Calculated results with some random noise added

compound & symmetry & case & functional & remark & result \\
\hline
monoclinic HZO & Pc, no. 7 & Al-on-Hf substitution neighboring a missing O atom (Al(Hf)–v(O)), atomically ordered alloy & approximate HSE06 & - & association energy ((Al(Hf)-v(O))¹⁺ from Al(Hf)¹⁻ + v(O)²⁺, positive means attraction) 0.93 eV \\
α-quartz silica & - & C-on-O substitution neighboring a C-on-Si substitution (C(O)–C(Si)) & approximate HSE06 & - & (2+/1+) charge transition level below the CBM 5.99 eV \\
ZrSiO4 & I41/amd & F on O's site next to a vacancy of Zr & approximate HSE06 & the host may rearrange around F_O–v_Zr(+2); a lower state of F_O–v_Zr(+2) may be missing; the host may rearrange around v_Zr(+1); a lower state of v_Zr(+1) may be missing & association energy ((F(O)-v(Zr))²⁺ from F(O)¹⁺ + v(Zr)¹⁺, positive means attraction) 1.25 eV \\
cubic Y2O3 & Ia-3 & Ge on Y's site next to Si on Y's site & approximate HSE06 & - & (2+/0) charge transition level above the VBM 3.4 eV \\
4H-silicon carbide & - & Na interstitial migration, charge state +1 & approximate r2SCAN & - & migration barrier in the (0 0 1) plane 3.16 eV \\
hafnon (hafnium silicate) & - & La-on-Hf substitution (La(Hf)) & approximate HSE06 & - & (1+/0) charge transition level above the VBM 0.18 eV \\
W & Im-3m & Ag migration by the vacancy mechanism, bcc, on W's site, paired with a vacancy of W & approximate r2SCAN & - & migration barrier for 3D percolation 1.93 eV \\
monoclinic IGZO & P2/m, no. 10 & N-on-O substitution neighboring interstitial F (N(O)–Fᵢ), atomically ordered alloy & approximate HSE06 & N_O–F_i(0) can rearrange into a lower defect; the host may rearrange around N_O–F_i(0); N_O–F_i can rearrange into a lower defect & (0/1-) charge transition level above the VBM 2.77 eV \\
bulk 2H-tungsten diselenide & - & Ru interstitial migration, charge state 0, unpaired electrons: 2 & approximate HSE06 & - & migration barrier in the (0 0 1) plane 1.03 eV \\
c-silicon & - & substitutional Au atom neighboring a substitutional Ga atom (Au(Si)–Ga(Si)) & approximate HSE06 & - & association energy ((Au(Si)-Ga(Si))⁰ from Au(Si)¹⁺ + Ga(Si)¹⁻, positive means attraction) 0.3 eV \\
BN & F-43m & Si on B's site next to a vacancy of B & approximate HSE06 & - & association energy (neutral pair from neutral constituents, positive means attraction) 4.8 eV \\
monoclinic gallium oxide & - & Sn-on-Ga substitution neighboring a Zr-on-Ga substitution (Sn(Ga)–Zr(Ga)) & approximate HSE06 & - & association energy (neutral pair from neutral constituents, positive means attraction) 0 eV \\
m-hafnium oxide & - & Mg-on-Hf substitution neighboring a W-on-Hf substitution (Mg(Hf)–W(Hf)) & approximate HSE06 & - & (0/1-) charge transition level above the VBM 3.59 eV \\
cubic BAs & F-43m & As on B's site & approximate HSE06 & - & (1+/0) charge transition level above the VBM 1.17 eV \\
ZrO2 & P21/c & Ag migration by the interstitial mechanism, monoclinic, charge +1 & approximate r2SCAN & - & migration barrier for 3D percolation 2.56 eV \\
w-aluminum nitride & - & Hf-on-Al substitution neighboring a Zr-on-Al substitution (Hf(Al)–Zr(Al)) & approximate HSE06 & at or just beyond a band edge in HSE06 & (1-/2-) charge transition level above the VBM 5.32 eV \\
bixbyite In2O3 & Ia-3 & F on O's site next to Mo on In's site & approximate HSE06 & - & association energy ((F(O)-Mo(In))²⁺ from F(O)¹⁺ + Mo(In)¹⁺, positive means attraction) -0.34 eV \\
garnet YAG & - & Cu interstitial migration, charge state +2, unpaired electrons: 1 & approximate HSE06 & - & energy barrier for migration along [1 1̄ 1̄] 0.25 eV \\
rock-salt magnesium oxide & - & vacancy-mediated C diffusion on the O sublattice, charge state 0, unpaired electrons: 2 & approximate HSE06 & If the spin changes on the way, to 0 unpaired electrons, the barrier in r2SCAN could be as low as 3.45 eV; If the spin changes on the way, to 0 unpaired electrons, the barrier in HSE06 could be as low as 3.22 eV & migration barrier for 3D percolation 4.51 eV \\
α-Al2O3 & R-3c & Ge on Al's site next to Ti on Al's site & approximate HSE06 & - & association energy ((Ge(Al)-Ti(Al))¹⁺ from Ge(Al)¹⁺ + Ti(Al)⁰, positive means attraction) 0.13 eV \\
rutile titanium dioxide & - & vacancy-mediated Sn diffusion on the Ti sublattice, charge state -4 & approximate HSE06 & - & energy barrier for migration along [0 0 1] 2.02 eV \\
wurtzite GaN & P63mc & Cd on Ga's site next to P on N's site & approximate HSE06 & Cd_Ga–P_N can rearrange into a lower defect & association energy ((Cd(Ga)-P(N))¹⁻ from Cd(Ga)¹⁻ + P(N)⁰, positive means attraction) -0.24 eV \\
2H-molybdenum disulfide & - & Cl-on-S substitution neighboring a missing Mo atom (Cl(S)–v(Mo)) & approximate HSE06 & Cl_S–v_Mo(-3) may not be converged & (2-/3-) charge transition level above the VBM 1.64 eV \\
Nb & Im-3m & Pt migration by the vacancy mechanism, bcc, on Nb's site, paired with a vacancy of Nb & approximate r2SCAN & - & migration barrier for 3D percolation 1.31 eV \\
fluorite-type nickel disilicide & - & H interstitial migration & approximate r2SCAN & The final single points moved r2SCAN's barrier by +0.24 eV, so it depends on the k-points, or on which electronic state a run finds & migration barrier for 3D percolation 0.41 eV \\
alpha-quartz germanium dioxide & - & missing O atom neighboring interstitial H (v(O)–Hᵢ) & approximate HSE06 & - & association energy ((v(O)-Hᵢ)¹⁺ from v(O)⁰ + Hᵢ¹⁺, positive means attraction) 0.09 eV \\
β-silicon nitride & - & Al-on-Si substitution neighboring a B-on-Si substitution (Al(Si)–B(Si)) & approximate HSE06 & - & association energy ((Al(Si)-B(Si))¹⁻ from Al(Si)¹⁻ + B(Si)⁰, positive means attraction) 0.54 eV \\
zinc-blende SiGe & - & P-on-Ge substitution neighboring a P-on-Ge substitution (P(Ge)–P(Ge)), atomically ordered alloy & approximate HSE06 & P_Ge–P_Ge(0) can rearrange into a lower defect; P_Ge–P_Ge can rearrange into a lower defect & association energy ((P(Ge)-P(Ge))⁰ from P(Ge)¹⁺ + P(Ge)¹⁺ + 2 e⁻, positive means attraction) -0.18 eV \\
rhombohedral perovskite lanthanum aluminate & - & Mg-on-Al substitution neighboring a missing O atom (Mg(Al)–v(O)) & approximate HSE06 & - & association energy (n-type limit, E_F = E_c, positive means attraction) 0.19 eV \\
C & Fd-3m & N on C's site next to interstitial H & approximate HSE06 & - & association energy ((N(C)-Hᵢ)⁰ from N(C)⁰ + Hᵢ⁰, positive means attraction) 3.74 eV \\
zinc-blende gallium phosphide & - & N-on-P substitution neighboring an O-on-P substitution (N(P)–O(P)) & approximate HSE06 & - & (1+/0) charge transition level above the VBM 1.45 eV \\
hexagonal lanthanum oxide & P3̄m1, no. 164 & missing La atom neighboring interstitial H (v(La)–Hᵢ) & approximate HSE06 & the host may rearrange around v_La–H_i(0); the host may rearrange around v_La(0) & association energy (neutral pair from neutral constituents, positive means attraction) 5.03 eV \\